Machine-learning estimates for materials that may not exist (not first-principles results).

Compound, Symmetry, Method, Electronic permittivity
ScHfC₂N₅, P1̄, ML-r2SCAN+rVV10 and PBEsol, 6.4
TaScON₂, C2/m, ML-DFT-HSE06, 6.8